ML estimates for known or invented materials (not first-principles results).

We ran ML-r²SCAN with HSE06 band edges on Sb on Si's site in Si3N4 (space group P63/m) (in the growth that favours it most) (remark: further charges may be stable) and found that its formation energy with Fermi level in mid gap is 4.75 eV. When amorphous Pb26Mg26Ti25Al23 oxide is calculated with ML-r²SCAN (remark: a learned potential made the glass), the static dielectric constant is 16.6. When monoclinic B17H11IBr6 (space group Cc) is calculated with ML-HSE06, the estimated band gap is 3.72 eV. When tetragonal Ni5HfGe (space group P4/mmm) is calculated with ML-r²SCAN, the estimated band gap is 0.00 eV. We ran ML-r²SCAN on MoRh3/SiGe(110) and found that its interface energy is -0.54 J/m². When F incorporated on the S sublattice (F_S) in monoclinic GeIrS (space group P2_1) is calculated with ML-HSE06 (remark: further charges may be stable), the transition level above valence band (+1/0) is 0.64 eV. We ran ML-r²SCAN+rVV10 with HSE06 band edges on the Pd2Si(10-10) [P-62m]/CaO(100) [Fm-3m] interface (remark: this method failed a lab check) and found that its electron barrier is 2.29 eV. We ran ML-r²SCAN on La in Ti at 700 K and found that its free energy of segregation to grain boundaries is -0.43 eV.